Estimates, from a fitted model

# ML-estimated a-axis length [nm]; ML-estimated characteristic Debye temperature [kelvins]
GaPdSe (P4/nmm, tetragonal) is 0.531 230
I41/amd Lu0.27Tm0.73VO4 is 0.71 420
I4/mmm BaFe1.8Ni0.2As2 is 0.396 290
ordered Li₀.₅Rb₀.₅O (R3̄m, rhombohedral) is 0.494 310
Nd₂Be₃Cu₉P₇ (P6̄, hexagonal) is 0.90 370
Pm-3n Nb3Cd0.22Au0.78 is 0.557 300
CaNi₁₀.₈Co₁.₂B₆ (R3̄m, rhombohedral) is 0.94 510
Pt₂MnAl (Pm3̄m, cubic) is 0.477 270
Li₂Ni₁₂Sb₇ (P6̄, hexagonal) is 0.80 300
CeTi₁₂B₆ (R3̄m, rhombohedral) is 0.80 540
Cd₃N₂ (I4₁/acd, tetragonal) is 1.01 280
GdGe₃Co₄P₉ (Im3̄, cubic) is 0.78 490
Rh₂B₃ (P6₃/mmc, hexagonal) is 0.312 560
CrOsP (P6̄2m, hexagonal) is 0.586 430
P4/mbm Mn2.15Ir5B1.9Si0.1 is 0.98 300
P4/mbm PrC2O2 is 0.608 360
Sc₀.₉Mg₀.₁PtSn (P6̄2c, hexagonal) is 0.84 270
Gd₂Ta₃Ge₄ (P4₁2₁2, tetragonal) is 0.72 290
SmRh₆Sn₄ (P6̄m2, hexagonal) is 0.73 300
TlGd₀.₂Tb₀.₈Te₂ (R3̄m, rhombohedral) is 0.480 160
P63/mmc CeCd3As3 is 0.448 220
ScGaHg₅Te₈ (F4̄3m, cubic) is 0.95 140
Cs₃Cr₂F₉ (P6̄2c, hexagonal) is 0.74 220
SrFeSbP₂O₇ (I4₁/a, tetragonal) is 0.88 370